# Properties predicted by machine learning for known or invented materials (not first-principles results)

crystal  space group  method  result
SrMg2N2 (0001)/copper vanadium selenide (110) interface  -  ML-r2SCAN+rVV10 with HSE06 band edges  valence-band offset (film minus the substrate) 0.23 eV
La15Al9ZnPd7Pt3  P-62m, No. 189  ML-r2SCAN meta-GGA  estimated band gap Eg 0.00 eV